Estimated by a model fitted to DFT

Ag(001) on LaGaO3(010) (orthorhombic perovskite structure) | surrogate r²SCAN+rVV10 (remark: this method failed a lab check: a work of adhesion's change between two substrates) | work of separation W_sep 1.49 J m-2